Predictions of a model fitted to DFT (not first-principles results):

We ran ML-r2SCAN on tetragonal N2OF5(112) surface in I4/mmm and found that its average surface stress (f_xx + f_yy)/2 (positive in tension) is -0.04 N/m.

When tetragonal ThFeSi3(112) surface in I4mm is calculated with ML-r2SCAN, the average surface stress (f_xx + f_yy)/2 (positive in tension) is 1.73 N/m.

We ran ML-r2SCAN on orthorhombic CoNi14Pt(100) surface in Amm2 and found that its average surface stress (f_xx + f_yy)/2 (positive in tension) is 1.87 N/m.

We ran ML-r²SCAN+rVV10 on the (100) surface of NaLa3I3 in I4132 and found that its average surface stress (f_xx + f_yy)/2 (positive in tension) is 0.14 N/m.

When tetragonal Tb2MgGe2(100) surface in P4/mbm is calculated with ML-r2SCAN, the average surface stress (f_xx + f_yy)/2 (positive in tension) is 0.75 N/m.

We ran ML-r2SCAN on rhombohedral GaRh7O12(11-20) surface in R-3 and found that its average surface stress (f_xx + f_yy)/2 (positive in tension) is 1.14 N/m.

When cubic AgIn2(100) surface in Fm-3m is calculated with ML-r2SCAN, the average surface stress (f_xx + f_yy)/2 (positive in tension) is 0.47 N/m.

When tetragonal RhFeAl2(112) surface in I4/mmm is calculated with ML-r2SCAN, the average surface stress (f_xx + f_yy)/2 (positive in tension) is 2.17 N/m.

When monoclinic InNb2O6(201) surface in C2/m is calculated with ML-r2SCAN, the average surface stress (f_xx + f_yy)/2 (positive in tension) is 1.45 N/m.

When the (111) surface of YBi3O6 in Ia-3 is calculated with ML-r²SCAN+U, the average surface stress (f_xx + f_yy)/2 (positive in tension) is 0.39 N/m.

We ran ML-r2SCAN on the (001) surface of MgAlSiN3 in P21 and found that its average surface stress (f_xx + f_yy)/2 (positive in tension) is -0.77 N/m.

When monoclinic Ge(SiO3)2(011) surface in P21/c is calculated with ML-r2SCAN, the average surface stress (f_xx + f_yy)/2 (positive in tension) is 0.45 N/m.

We ran ML-r2SCAN on the (010) surface of MnO in Imm2 and found that its average surface stress (f_xx + f_yy)/2 (positive in tension) is 0.41 N/m.

We ran ML-r2SCAN on hexagonal ZnZr4N3(0001) surface in P63/mmc and found that its average surface stress (f_xx + f_yy)/2 (positive in tension) is 1.26 N/m.

We ran ML-r2SCAN on orthorhombic TaSeBe(010) surface in Cmcm and found that its average surface stress (f_xx + f_yy)/2 (positive in tension) is 0.23 N/m.

We ran ML-r2SCAN on tetragonal FeZn3Ge2(110) surface in P4/mmm and found that its average surface stress (f_xx + f_yy)/2 (positive in tension) is 1.44 N/m.